Estimates, from a fitted model

For each compound: ML-estimated band gap [eV]; ML-estimated melting temperature T_m [K]; ML-estimated compression modulus [GPa]; ML-estimated zero-frequency dielectric constant
N<sub>2</sub>NaV: 1.7, 1378, 78, 16
Sr2NbSbO6: 2.9, 1645, 90, 46
Cu<sub>0.4</sub>Na<sub>1.2</sub>Zn<sub>1.25</sub>Sn<sub>0.98</sub>Se<sub>4</sub> (I-4): 1.6, 956, 32, 10
Rb5.4K0.6Si3O9: 5.7, 1236, 46, 7.0
Ir<sub>0.3</sub>Rh<sub>0.7</sub>SbS<sub>4</sub>: 1.1, 1082, 51, 22
In<sub>0.53</sub>Ga<sub>0.111</sub>Al<sub>0.259</sub>B<sub>0.1</sub>As: 1.1, 1219, 71, 14
Ga<sub>4</sub>Ge<sub>0.85</sub>Sn<sub>0.15</sub>S<sub>7</sub>: 3.1, 1189, 39, 11
DyOBiSe2: 0.75, 1456, 67, 69
GaSb<sub>0.34</sub>As<sub>0.66</sub>: 0.9, 1192, 68, 14
Bi2H18C6BrN: 2.7, 456, 13, 6.7
CdGaSb<sub>0.9</sub>Hf<sub>0.1</sub>S: 1.1, 1128, 57, 14
ordered Mg<sub>0.5</sub>Hg<sub>0.5</sub>S: 2.5, 1268, 54, 10
Al<sub>4</sub>C<sub>4</sub>Ge: 2.3, 1840, 170, 14
Bi0.46Sb1.54Se2.5S0.5 (Pnma): 1.0, 870, 33, 100
In<sub>0.05</sub>Y<sub>0.95</sub>O<sub>0.7</sub>H<sub>1.6</sub>: 2.4, 1425, 79, 16
AgInSiSe4: 2.2, 1080, 37, 10